Every entry in this file is a machine-learned estimate of what the listed functional would return, not a calculated or measured result. Some random noise has been added.

In the ML-HSE06 description of a single Hf interstitial trapped at a single vacancy in Si (remark: all defects neutral), the pairwise binding energy is 3.62 eV.
At the ML-HSE06 level, the total binding energy (energy released on assembling the neutral cluster from isolated neutral defects) for a complex of one vacancy and two Ge and two Bi on adjoining lattice sites in silicon is about 4.7 eV.
The ML-HSE06 result for the binding energy of the Ru interstitial and one Pd atom in an interstitial position in adjacent positions in the SiGe lattice (remark: all defects neutral) is about 0.57 eV.
Here the neutral-pair binding energy for one Zn atom in an interstitial position in the first coordination shell of As substituting for Si in SiGe is given by ML-HSE06 as -0.04 eV.
Turning to an extra Fe atom between lattice sites in the first coordination shell of an interstitial Fe atom in silicon (remark: all defects neutral), the ML-HSE06 defect-defect binding energy amounts to about 1.17 eV.
Note on the 1NN complex of an interstitial Pd atom with one Zr atom in place of a host Si atom in Si: binding energy (drop in energy from two distant neutral defects to one neutral pair) with ML-HSE06 is 1.7 eV.
For a pair of adjacent defects in silicon comprising substitutional Re on the Si site and H at a site normally held by Si, the pairing energy (isolated neutral defects minus neutral pair, positive if bound) at the ML-HSE06 level of theory is 2.3 eV.
The ML-HSE06 number for the incremental binding energy (separate cluster and interstitial minus the combined complex, all neutral) of an extra Ru atom between lattice sites bound to the Al4V cluster in Si is about 2.5 eV.
Question: For the nearest-neighbour configuration of substitutional Ni on the Si site and the Cu_i defect in SiGe, ordered as zinc blende (the real alloy is random), what is the neutral binding energy (referenced to the two isolated neutral defects, positive if pairing is favoured) in ML-HSE06? Answer: about 1.6 eV.
For the Nb_Ge substitutional defect and Hf substituting for Ge on neighbouring sites in Ge (Fd-3m), the ML-HSE06 neutral-pair binding energy is 1.90 eV.
Within ML-HSE06, the total binding energy (energy released on assembling the neutral cluster from isolated neutral defects) for a cluster of one Mg and two Be substituted next to a vacancy in germanium comes to 2.53 eV.
The value we adopt for the ML-HSE06 total binding energy (neutral cluster relative to all its separate neutral parts, positive if bound) of a single Sn2As2V defect in Si is 5.2 eV.
